# Machine-learning estimates for materials that may not exist (not simulated directly)

ML-RPBE run on Ge₃Pd₂Te in P-3m1, no. 164, (01-12) surface finished: adsorption energy of H by RPBE = 0.13 eV